cubic HoTl(100) with a cubic BaS(100) overlayer / ML-r2SCAN+rVV10 (remark: this method failed a lab check) / interfacial work of separation 1.24 J m-2